{"compound": "tetragonal ordered MgSn0.5Si0.5As2", "space_group": "No. 140", "system": "Sn(Mg) center", "method": "ML-r2SCAN+rVV10 with HSE06 band edges", "remark": "further charges may be stable", "(+/0) CTL above the VBM [eV]": 0.94}
{"compound": "trigonal Mo3N4H (10-12)", "space_group": "No. 156", "method": "ML-DFT-PBEsol", "specific surface energy [J/m²]": 2.51}